These calculated values have been blurred a little, so none is exact.

Question: For S on C's site next to interstitial H in C (Fd-3m), what is the pair binding energy (positive if bound) for (S$_{\mathrm{C}}$-H$_{\mathrm{i}}$)′ formed from S$_{\mathrm{C}}^{×}$ + H$_{\mathrm{i}}$′ in approximate DFT-HSE06? Answer: 1.67 eV.
We report the approximate DFT-HSE06 impurity energy in bulk germanium relative to bulk silicon for B in place of Ge or Si at the interface of Ge on Si(001) (1.69×10¹⁴ per cm²) as about -0.62 eV.
Density functional theory with approximate r2SCAN+rVV10 with HSE06 band edges puts the valence band offset (HfO$_2$ relative to PdS$_2$) for the tetragonal HfO$_2$ (001)/PdS$_2$ (001) heterojunction at -3.41 eV.
For reference, the approximate r2SCAN (VASP, relaxed, spin orbit: False) ΔE$_{seg}$ (bulk reference) for the indium dopant replacing silicon at site 4 of atomic plane 3 (coordinated by 4 Si) at the interface between silicon and amorphous Ti$_{0.62}$Si$_{0.38}$, sample 1 is about -0.86 eV.
[approximate DFT-r2SCAN] The E$_{bind}$ of the vacancy-impurity complex (attractive if > 0) for Mg migration by the vacancy mechanism in Al (Fm-3m, fcc, on Al's site, paired with a vacancy of Al) is about 0.0 eV.
For an Al–Y defect pair (Al$_{\mathrm{Zr}}$–Y$_{\mathrm{Hf}}$) in ZrHfO$_4$ (Pc, No. 7, alloy with ordered site occupancy) (remark: the host may rearrange around Al_Zr–Y_Hf(+1); the host may rearrange around Al_Zr(+1)), approximate DFT-HSE06 gives the pair binding energy (positive if bound) for (Al$_{\mathrm{Zr}}$-Y$_{\mathrm{Hf}}$)$^{•}$ formed from Al$_{\mathrm{Zr}}^{•}$ + Y$_{\mathrm{Hf}}^{×}$ as 1.5 eV.
Here the E$_m$ in the (2 0 -1) plane (upper bound) for Ca migration by the vacancy mechanism in Ga2O3 (C2/m, β-phase, on Ga's site, paired with a vacancy of Ga, charge -4) (remark: The guest and the vacancy have formal charges of one sign, so they may repel, and be kept together only by the definition; In r2SCAN a form with the empty site further from the guest, or the host further rearranged, lies up to 0.5 eV below the lowest compact form; The r2SCAN search in 90 sites also met a path whose top is at only about 1.8 eV) is given by approximate DFT-r2SCAN as about 2.3 eV.
The approximate r2SCAN+rVV10 with HSE06 band edges number for the valence band offset (MoSeS relative to PtSeTe) of a bilayer with PtSeTe on top of MoSeS (remark: this method failed a lab check: barrier for holes) is -1.43 eV.
Going by approximate DFT-r2SCAN, the interfacial segregation energy relative to bulk Si$_{0.75}$Ge$_{0.25}$ for a substitutional Al impurity (Ge or Si site) at the Si$_{0.75}$Ge$_{0.25}$-on-Si(001) interface (at a coverage of 0.84 × 10¹⁴ atoms cm⁻²) (remark: the alloy is an ordered stand-in) should be 0.0 eV.
Note that the approximate r2SCAN (Ansatz, on a learned potential's structure, mesh ang: 32) grain boundary segregation energy per defect for a (20-23) grain boundary in Ru with C in hole 3 and S for its roomy atom and its tight atom taken out is -1.2 eV.
In the case of ZnS0.625Se0.125Te0.25/ZnSe on GaAs(001), the valence band offset (ZnS$_{0.625}$Se$_{0.125}$Te$_{0.25}$ relative to ZnSe) from approximate HSE06 + SOC is 0.20 eV.
The approximate DFT-r2SCAN result for the migration barrier E$_m$ in the [0 0 1] direction of He$_{\mathrm{i}}$ diffusion in β-Si$_3$N$_4$ (P6$_3$/m, No. 176, q=0) is about 0.22 eV.
Checked the approximate DFT-r2SCAN relative energy of the most stable configuration found at 3.87 Å separation (q = +3, closest pair set to zero) for a Nb–vacancy defect pair (Nb$_{\mathrm{Ti}}$–Va$_{\mathrm{O}}$) in anatase TiO$_2$ and got about -0.4 eV.
Next is an Al–Si defect pair (Al$_{\mathrm{B}}$–Si$_{\mathrm{B}}$) in h-BN, where approximate PBE0 puts the pair binding energy (positive if bound) for (Al$_{\mathrm{B}}$-Si$_{\mathrm{B}}$)′ formed from Al$_{\mathrm{B}}^{×}$ + Si$_{\mathrm{B}}$′ at 0.98 eV.
Our approximate DFT-r2SCAN estimate of the upper limit on E$_{mig}$ for 3D diffusion for Fe$_{\mathrm{i}}$ diffusion in bulk 2H-WSe$_2$ (P6$_3$/mmc, No. 194, q=0, unpaired electrons: 2) is 1.0 eV.
At the approximate DFT-HSE06 level, the shift in the band lineup of Ge with respect to Si for the Ge/Si(001) heterojunction with Pb on an interfacial Ge or Si site (at a coverage of 1.69 × 10¹⁴ atoms cm⁻²) is 0.0 eV.
